| compound | space group | method | mean polar LO phonon energy [meV] |
|---|---|---|---|
| Mg4Bi4SeS7F4 | P-1 | ML-r2SCAN+rVV10 and r2SCAN | 30.8 |
| MgSrPdO3 | C2/m, No. 12 | ML-r2SCAN | 51.2 |